Estimated by a model fitted to DFT

formula, case, functional, "E_b ((Al_B–W_B)^{2+} formed from Al_B^{0} + W_B^{2+}, energy released on pairing) [eV]"
c-boron nitride, W_B-Al_B complex, ML-estimated HSE06 hybrid DFT, 0.04